A fitted model's guesses.

formula & space group & theory & vacuum work function [eV] \\
\hline
hexagonal Nb$_{2}$Ba(20-21) surface & P6$_{3}$/mmc, #194 & ML-DFT-r2SCAN & 2.46 \\